Estimates for ideal, clean interfaces

## film of ScPt<sub>3</sub>(100) on GaSb(100)
ML-r2SCAN+rVV10 results
remark: this method failed a lab check: work of separation
work of separation: 3.1 J/m²

## Pm-3m Fe4N(100) on P63/mmc Mg(0001)
ML-r2SCAN+rVV10 results
work of separation: 2.5 J/m²

## film of Zr<sub>3</sub>Al<sub>3</sub>C<sub>5</sub>(0001) on LaCu<sub>2</sub>(0001)
ML-r2SCAN+rVV10 results
work of separation: 2.9 J/m²

## film of HfRu(110) on CdTe(111)A
ML-r2SCAN+rVV10 results
remark: this method failed a lab check: work of separation
work of separation: 1.6 J/m²

## I41/amd MoB(001) on Pmc21 AlGaN2(010) [wurtzite (10-10)]
ML-r2SCAN+rVV10 results
remark: this method failed a lab check: work of separation
work of separation: 2.1 J/m²

## film of YPO<sub>4</sub>(100) on trigonal La<sub>2</sub>O<sub>3</sub>(0001)
ML-r2SCAN+rVV10 results
work of separation: 1.4 J/m²

## film of CoGa(110) on hexagonal MoS<sub>2</sub>(0001)
ML-r2SCAN+rVV10 results
remark: this method failed a lab check: work of separation
work of separation: 0.7 J/m²

## film of NbTe<sub>2</sub>(20-1) on V<sub>3</sub>Sb(100)
ML-r2SCAN+rVV10 results
work of separation: 1.8 J/m²

## P4132 Nb3Al2C(100) on I41md NbAs(001)
ML-r2SCAN+rVV10 results
work of separation: 4.5 J/m²

## film of ZrIr<sub>3</sub>(111) on AuSn<sub>4</sub>(010)
ML-r2SCAN+rVV10 results
work of separation: 2.6 J/m²

## film of BaSiF<sub>6</sub>(11-20) on YVO<sub>4</sub>(100)
ML-r2SCAN+rVV10 results
work of separation: 0.4 J/m²

## film of Be(10-10) on SnO<sub>2</sub>(110)
ML-r2SCAN+rVV10 results
remark: this method failed a lab check: work of separation
work of separation: 2.1 J/m²

## film of TiB<sub>2</sub>(10-12) on Ni<sub>3</sub>Sn<sub>4</sub>(001)
ML-r2SCAN+rVV10 results
work of separation: 3.1 J/m²

## film of ScRh<sub>3</sub>(100) on Mo<sub>3</sub>Ge(100)
ML-r2SCAN+rVV10 results
work of separation: 5.3 J/m²

## P63/mmc Nb2AlC(0001) on P63/mmc InSe(0001)
ML-r2SCAN+rVV10 results
remark: this method failed a lab check: work of separation
work of separation: 2.3 J/m²

## film of NbGa<sub>3</sub>(001) on LuMg(111)
ML-r2SCAN+rVV10 results
work of separation: 2.5 J/m²

## Fm-3m NiSi2(110) on P6/mmm TaB2(0001)
ML-r2SCAN+rVV10 results
work of separation: 4.1 J/m²

## film of Pa(110) on Al(111)
ML-r2SCAN+rVV10 results
work of separation: 2.7 J/m²

## film of KLaO<sub>2</sub>(10-14) on NaRhO<sub>2</sub>(0001)
ML-r2SCAN+rVV10 results
work of separation: 0.6 J/m²

## film of Nb<sub>3</sub>Ge(100) on Ag<sub>2</sub>O(100)
ML-r2SCAN+rVV10 results
remark: this method failed a lab check: work of separation
work of separation: 4.7 J/m²

## film of Nb<sub>2</sub>Se<sub>3</sub>(10-1) on KH(110)
ML-r2SCAN+rVV10 results
remark: this method failed a lab check: work of separation
work of separation: 0.4 J/m²

## Fm-3m PbSe(111) on Pnma MgB4(100)
ML-r2SCAN+rVV10 results
work of separation: 0.9 J/m²

## P2/c ZnWO4(111) on F-43m CdTe(100)
ML-r2SCAN+rVV10 results
work of separation: 0.3 J/m²

## film of Ta<sub>2</sub>Te<sub>3</sub>(20-1) on Nb<sub>3</sub>Si<sub>2</sub>(100)
ML-r2SCAN+rVV10 results
work of separation: 1.7 J/m²

## film of YB<sub>4</sub>(100) on NaInSe<sub>2</sub>(01-12)
ML-r2SCAN+rVV10 results
remark: this method failed a lab check: work of separation
work of separation: 1.8 J/m²

## film of CuAu<sub>3</sub>(100) on Gd<sub>2</sub>Ti<sub>2</sub>O<sub>7</sub>(110)
ML-r2SCAN+rVV10 results
remark: this method failed a lab check: work of separation
work of separation: 0.9 J/m²

## P63/mmc SrAgP(0001) on P6322 BaAl2O4(0001)
ML-r2SCAN+rVV10 results
work of separation: 1.6 J/m²

## P42/nmc Nb4O5(201) on P-3m1 Nd2O2Se(0001)
ML-r2SCAN+rVV10 results
remark: this method failed a lab check: work of separation
work of separation: 1.8 J/m²

## film of LaLuO<sub>3</sub>(001) on BaSnO<sub>3</sub>(110)
ML-r2SCAN+rVV10 results
work of separation: 3 J/m²

## P21/m TaSe3(10-2) on Fd-3m MgCu2(100)
ML-r2SCAN+rVV10 results
work of separation: 1.5 J/m²

## film of Ba<sub>3</sub>MgNb<sub>2</sub>O<sub>9</sub>(01-11) on LaOS(201)
ML-r2SCAN+rVV10 results
work of separation: 1.5 J/m²

## film of Ir(111) on BaMg<sub>2</sub>P<sub>2</sub>(0001)
ML-r2SCAN+rVV10 results
remark: this method failed a lab check: work of separation
work of separation: 2.2 J/m²